Surrogate-model predictions for real and hypothetical materials:

formula	space group	system	method	remark	result
Sr4AlNbO8	P21/c, No. 14	calcium substituting for strontium	ML-hybrid DFT (HSE06)	further charges may be stable	(1+/0) level relative to the valence band maximum 0.77 eV
ZnS0.4375Se0.375Te0.1875/MgS interface grown on ZnSe(001)	-	-	ML-HSE06 + spin-orbit coupling	this method failed a lab check	band offset VBM(ZnS0.4375Se0.375Te0.1875) − VBM(MgS) 1.87 eV
amorphous Fe65Nb35	-	-	ML-DFT (r2SCAN)	a learned potential made the glass	mass density (ρ) 8.11 g/cm3
Ti15In2SiO37	P212121, No. 19	-	ML-r²SCAN+U	-	modulus of elasticity in shear 68 GPa
HfNi2Si2 on AlGaN2(000-1)	-	-	ML-r²SCAN with HSE06 band edges	this method failed a lab check	Schottky barrier height for electrons 1.05 eV
VTe2 contact to arsenene monolayer	-	-	ML-r²SCAN+rVV10	-	ideal work of separation (unrelaxed) 0.26 J/m²
S39As33Sb17Te11 glass	-	-	an ML model of a learned potential	-	mass density (ρ) 4.11 g/cm3
MgTiN2	Cm, No. 8	(010) surface plane	ML-r²SCAN+rVV10	-	IP 4.53 eV
amorphous Al2O3 with a largely disordered Zr3Ir overlayer	-	-	ML-DFT (r2SCAN)	a learned potential made the glass; this method failed a lab check	metal gate effective work function 3.62 eV
La2Ni3 deposited on ZnSe(001)	-	-	ML-DFT (r2SCAN)	-	interfacial energy -2.03 J/m²
ordered Ta0.5Nb0.5Ir4	Amm2, No. 38	-	ML-DFT (r2SCAN)	-	direction-averaged coefficient of linear thermal expansion (CLTE) at 300 K 6.3 ppm/K
BaLa2Co	R-3m	-	ML-DFT (r2SCAN)	-	intraband plasma frequency 2.70 eV
Fe(OH)Cl	P21/c, No. 14	-	ML-r²SCAN+U	without LO-TO splitting	highest Γ-point phonon frequency 3487 cm⁻¹
NbVP2S6	Cmcm, No. 63	-	ML-hybrid DFT (HSE06)	-	predicted bandgap energy 0.86 eV
Mn9Cu4Sn2Au9	Fmm2, No. 42	-	ML-DFT (r2SCAN)	-	formation enthalpy -0.19 eV per atom
amorphous Ta59Si41 oxide	-	-	an ML model of a learned potential	-	mass density (ρ) 4.88 g/cm3
Sr13SnAs2P5	P4/mmm, No. 123	strontium–tin anti-site defect pair, charge: 0	ML-r²SCAN+rVV10	-	swap energy ΔE_swap for two nearby atoms 4.11 eV
PrSm2ScI2O13	Pnma, No. 62	-	ML-DFT (r2SCAN)	-	r2SCAN-BTE orientationally averaged lattice thermal conductivity at 300 K in the isotopically pure limit 3.5 W/mK
Cu2CdGeSe2S2	C2	interstitial H, in the growth that favours it most	ML-r²SCAN with HSE06 band edges	further charges may be stable	defect formation energy at mid-gap 1.53 eV
Ba2Zr3O8	C2/m	interstitial Zr	ML-DD-RSH-CAM	further charges may be stable	(1+/0) level relative to the valence band maximum 6.19 eV
P63/m Si3N4(0001) on I-42d CuInS2(110)	-	-	ML-r²SCAN+rVV10 with HSE06 band edges	-	band offset VBM(Si3N4) − VBM(CuInS2) -0.70 eV
Pb0.5Ba0.5ZrO3/KTaO3 interface grown on SrHfO3(001)	-	-	an ML model of a dielectric-dependent hybrid + spin-orbit coupling	this method failed a lab check	band offset VBM(Ba0.5Pb0.5ZrO3) − VBM(KTaO3) 0.54 eV
Zr6PdAl2	P-62m	-	ML-DFT (r2SCAN)	-	intraband plasma frequency 3.63 eV
Na8Mg7B6Pt15Rh3	P4/mbm, No. 127	-	ML-DFT (r2SCAN)	-	formation enthalpy -0.56 eV per atom